crystal & symmetry & case & method & remark & result \\
\hline
Cu$_3$Te & I-4, no. 82 & Te–Cu exchange defect, charge: 0 & ML-r²SCAN & - & E$_f$ (close antisite pair) 2.4 eV \\
SrCu$_3$Al$_9$ & R32, no. 155 & - & ML-r²SCAN & - & B$_0$ 90 GPa \\
LiBa$_3$AsO$_6$ & R-3c, no. 167 & - & ML-r2SCAN, quasi-harmonic to first order & - & average linear CTE at 300 K (r2SCAN) 16 ppm/K \\
Mg2Mn6Al9Pd9 & P-3m1 & - & ML-r²SCAN & - & ΔE$_f$ -0.6 eV atom⁻¹ \\
amorphous As32Ga19Te43Se6 & - & - & ML-r2SCAN+D3 & a learned potential made the glass & predicted bandgap energy with band tails omitted 1.2 eV \\
β-Ga$_2$O$_3$/β-Al$_{1.25}$In$_{0.5}$Ga$_{0.25}$O$_3$ heterojunction on a (−201) β-Al$_{0.75}$Ga$_{1.25}$O$_3$ substrate & - & - & an ML model of a dielectric-dependent hybrid + SOC & this method failed a lab check & conduction band offset of the second layer with respect to the first layer 0.6 eV \\
Y$_3$Pd$_7$As$_4$ & Pm, no. 6 & - & ML-r²SCAN & - & ΔE$_f$ -1.0 eV atom⁻¹ \\
amorphous SiO2/HfO2 with an oxide layer of 75% Ga and 25% Lu & - & - & ML-r²SCAN & a learned potential made the glass; this method failed a lab check; the HfO2 is largely crystalline & change in threshold voltage 0.03 V \\
Ta(110) on IrO2(100) (rutile structure) & - & - & ML-r2SCAN+rVV10 & this method failed a lab check & ideal work of separation (W$_{sep}$) 5.8 J m⁻² \\
La$_9$Ru$_4$Zn$_5$ & I4/mmm, no. 139 & (001) surface & ML-r²SCAN & - & electron work function 2.9 eV \\
Si$_6$H$_2$Br$_2$ClF & P2$_1$/c, no. 14 & - & ML-r2SCAN+rVV10 & - & CBM effective mass 0.8 m₀ \\
ordered Y$_3$Ga$_{0.25}$Al$_{1.75}$ & I4/mcm, no. 140 & - & ML-r²SCAN & - & B$_0$ 58 GPa \\
ordered Zr$_{0.5}$Ti$_{0.5}$SiTeO$_6$ & P-1, no. 2 & (01-1) surface & ML-GGA-PBEsol & - & ionisation energy 6.7 eV \\
film of half-Heusler VFeSb(110) on orthorhombic AlGaN$_2$(110) [wurtzite (10-10)], coincidence cell 2 & - & - & ML-r2SCAN+rVV10 & this method failed a lab check & separation work 2.1 J m⁻² \\
Sr$_2$Ni$_3$Si$_2$ & Pmma, no. 51 & - & ML-r²SCAN & - & ΔE$_f$ -0.5 eV atom⁻¹ \\
KNaPtCuSn$_2$ & P2$_1$/c, no. 14 & (10-2) surface & ML-r²SCAN & - & surface energy per unit area 0.5 J m⁻² \\
YNb/amorphous Al$_2$O$_3$ stack & - & - & ML-r²SCAN & a learned potential made the glass; this method failed a lab check & effective metal work function 3.4 eV \\
HfGe3O8 & I-42m & interstitial Hf & ML-r2SCAN with HSE06 band edges & further charges may be stable & ε(1+/0) − E$_v$ 4.6 eV \\
LaSnBi & Cmcm & (021) surface & ML-r²SCAN & - & electron work function 4.2 eV \\
non-crystalline Ge$_{47}$S$_{34}$Se$_{19}$ & - & - & ML-r²SCAN & a learned potential made the glass & static relative permittivity 17 \\
ScIn & Pm-3m, no. 221 & interstitial indium diffusion, path: the easiest & ML-r2SCAN on a learned potential's paths & - & diffusion barrier 0.3 eV \\
PuMn$_7$Cr$_7$As$_7$O$_{10}$ & P3m1, no. 156 & - & ML-r²SCAN & - & ΔE$_f$ -1.4 eV atom⁻¹ \\
ordered Fr$_2$Mg$_{1.5}$Zn$_{1.5}$Se$_2$S$_2$ & P1, no. 1 & - & ML-r²SCAN & - & ΔE$_f$ -1.3 eV atom⁻¹ \\
WSi$_2$(110) contact to 1L-MoS$_2$ & - & - & ML-r2SCAN+rVV10 with HSE06 band edges & this method failed a lab check & electron Schottky barrier 0.5 eV \\